Surrogate-model predictions

With ML-r2SCAN+rVV10, we obtain for Fm-3m Li<sub>2</sub>Te (110) with a Fd-3m LaRh<sub>2</sub> (111) overlayer (remark: this method failed a lab check: work of separation) an interface separation energy of 0.96 J/m². With ML-r2SCAN+rVV10, we obtain for Pm-3m TiTc(110) on P63/m Nb3Te4(10-10) an interface separation energy of 2.12 J/m². With ML-r2SCAN+rVV10, we obtain for P6<sub>3</sub>/mmc Mg (10-10) with a P2<sub>1</sub>3 PtAl (110) overlayer an interface separation energy of 2.78 J/m². Calculations on Fd-3m LaPt2(110) on Fm-3m HoS(100) with ML-r2SCAN+rVV10 yield an interface separation energy of 1.96 J/m². Calculations on P4/mmm FePt(001) on Fm-3m Co2MnSn(110) with ML-r2SCAN+rVV10 yield an interface separation energy of 4.42 J/m². With ML-r2SCAN+rVV10, we obtain for Ca(001) on LaScO3(001) (orthorhombic perovskite structure) (remark: this method failed a lab check: a work of adhesion's change between two substrates) a work of interfacial separation per unit area of 1.22 J/m². With ML-r2SCAN+rVV10, we obtain for Pm-3m CuAu<sub>3</sub> (110) with a Pm-3m AuZn (100) overlayer an interface separation energy of 2.65 J/m². Calculations on Fd-3m LaRh<sub>2</sub> (111) with a P3<sub>1</sub>21 IrGe<sub>4</sub> (0001) overlayer with ML-r2SCAN+rVV10 yield an interface separation energy of 3.27 J/m². Calculations on I4/mcm RbN<sub>3</sub> (101) with a R-3m PtCoO<sub>2</sub> (01-12) overlayer with ML-r2SCAN+rVV10 (remark: this method failed a lab check: work of separation) yield an interface separation energy of 0.6 J/m². Calculations on Fm-3m AgCl (100) with a P6<sub>3</sub>/mmc MoS<sub>2</sub> (0001) overlayer with ML-r2SCAN+rVV10 yield an interface separation energy of 0.44 J/m². With ML-r2SCAN+rVV10, we obtain for P63/mmc Ru(0001) on F-43m GaP(100) (remark: this method failed a lab check: work of separation) an interface separation energy of 3.54 J/m². Calculations on Pnma YCuS<sub>2</sub> (100) with a Fm-3m KF (100) overlayer with ML-r2SCAN+rVV10 yield an interface separation energy of 0.49 J/m². With ML-r2SCAN+rVV10, we obtain for P2<sub>1</sub>/m TaSe<sub>3</sub> (10-1) with a P-62m TaN (10-10) overlayer an interface separation energy of 1.48 J/m². With ML-r2SCAN+rVV10, we obtain for P63/mmc CrSb(0001) on P-62m CaAgAs(10-10) (remark: this method failed a lab check: work of separation) an interface separation energy of 1.57 J/m². Calculations on P212121 As2O5(100) on Fm-3m SrS(100) with ML-r2SCAN+rVV10 yield an interface separation energy of 1.44 J/m². With ML-r2SCAN+rVV10, we obtain for R-3m Ba<sub>3</sub>As<sub>2</sub>O<sub>8</sub> (01-12) with an I4/mcm CuAl<sub>2</sub> (101) overlayer (remark: this method failed a lab check: work of separation) an interface separation energy of 1.1 J/m². Calculations on C2/m BaBiO<sub>3</sub> (111) with a Pm-3m VTc (100) overlayer with ML-r2SCAN+rVV10 (remark: this method failed a lab check: work of separation) yield an interface separation energy of 4.05 J/m². Calculations on R-3m AgScO<sub>2</sub> (0001) with a P4<sub>2</sub>/mnm MoO<sub>2</sub> (100) overlayer with ML-r2SCAN+rVV10 (remark: this method failed a lab check: work of separation) yield an interface separation energy of 0.99 J/m². Calculations on Fm-3m Al(111) on Pm-3m CuAu3(111) with ML-r2SCAN+rVV10 yield an interface separation energy of 2.89 J/m². Calculations on P63/mmc Tl(0001) on Pm-3m CoGa(111) with ML-r2SCAN+rVV10 yield an interface separation energy of 2.09 J/m². Calculations on Si-terminated Mo<sub>5</sub>Si<sub>3</sub> (110) (W5Si3 type) with a Ca (001) overlayer with ML-r2SCAN+rVV10 (remark: this method has passed no lab check, and failed one on pairs that react) yield a work of interfacial separation per unit area of 2.18 J/m². Calculations on Pnma YScO<sub>3</sub> (001) with a Fm-3m Au (111) overlayer with ML-r2SCAN+rVV10 (remark: this method failed a lab check: work of separation) yield an interface separation energy of 1.09 J/m². With ML-r2SCAN+rVV10, we obtain for P2<sub>1</sub>3 RhSi (100) with an I4<sub>1</sub>md NbAs (001) overlayer an interface separation energy of 4.65 J/m². Calculations on P-6m2 MoP(10-11) on P63/mmc Zn(10-10) with ML-r2SCAN+rVV10 yield an interface separation energy of 2.51 J/m².